Surrogate-model predictions

surrogate r2SCAN run on 4H-SiC, F_C-V_C pair in charge state -1 finished: migration energy = 3.81 eV
estimated r2SCAN run on SnO2, N interstitial, q = -1, rutile finished: hopping barrier for long-range diffusion = 1.57 eV
estimated r2SCAN run on ZrN [Fm-3m], La substituting N and migrating via a N vacancy, rock-salt finished: migration barrier = 3.71 eV
ML-HSE06 run on Y3Al5O12 [Ia-3d], substitutional Cl on the O sublattice diffusing with a O vacancy, q = +1, garnet finished: kinetic barrier to long-range diffusion = 3.71 eV